- Ba1 P2 S8 Th1 (P4_2/mbc): ML-r²SCAN+rVV10 shifted to the HSE06 gap refractive index at 589 nm (across c) 2.3